Machine-learning estimates, not calculations

compound & system & method & remark & result \\
\hline
4H-carborundum & N$_{\mathrm{i}}$-Mg$_{\mathrm{Si}}$ complex & estimated HSE06 hybrid DFT & shallow levels aren't counted & (+/0) donor level above the valence band 0.57 eV \\
ferroelectric orthorhombic hafnium(IV) oxide & Sc$_{\mathrm{Hf}}$-Re$_{\mathrm{Hf}}$ complex & surrogate HSE06 hybrid DFT & - & pairing energy (Re$_{\mathrm{Hf}}^{×}$ + Sc$_{\mathrm{Hf}}$′ ⇌ (Re$_{\mathrm{Hf}}$–Sc$_{\mathrm{Hf}}$)′, positive = bound) 0.07 eV \\